{"compound": "In7Ga2Si4Te6F2", "space_group": "C2221", "method": "ML-r2SCAN+rVV10", "Young's modulus [GPa]": 47.9}
{"compound": "As4 B1 Mg2 Sn1", "space_group": "F-43m", "method": "ML-r2SCAN+rVV10", "Young's modulus [GPa]": 47.6}
{"compound": "TaW2Ge4N9", "space_group": "P3m1", "method": "ML-DFT (r2SCAN)", "Young's modulus [GPa]": 152}
{"compound": "Ba6Hf3S13", "space_group": "P2", "method": "ML-r2SCAN+rVV10", "Young's modulus [GPa]": 68}
{"compound": "Al2 Cr1 Ge6 Mn1 Si1", "space_group": "P-1", "method": "ML-DFT (r2SCAN)", "Young's modulus [GPa]": 136}
{"compound": "Fe15 P64 Si1", "space_group": "C2", "method": "ML-DFT (r2SCAN)", "Young's modulus [GPa]": 296}
{"compound": "Al1 Cu16 Sn6 Sr1", "space_group": "P3m1", "method": "ML-DFT (r2SCAN)", "Young's modulus [GPa]": 120}
{"compound": "Ca4 Co1 Mg3 O24 Si8", "space_group": "P2", "method": "ML-r2SCAN+U", "Young's modulus [GPa]": 177}
{"compound": "Ag21 Al14 Cd7 Os3 Ti4", "space_group": "P63/mmc", "method": "ML-DFT (r2SCAN)", "Young's modulus [GPa]": 118}
{"compound": "Ca4 Sb1 Zn3", "space_group": "I4/mmm", "method": "ML-DFT (r2SCAN)", "Young's modulus [GPa]": 64}
{"compound": "N3 Si1 Ti4", "space_group": "P63/mmc", "method": "ML-DFT (r2SCAN)", "Young's modulus [GPa]": 369}
{"compound": "CY4N4", "space_group": "P2/m", "method": "ML-DFT (r2SCAN)", "Young's modulus [GPa]": 209}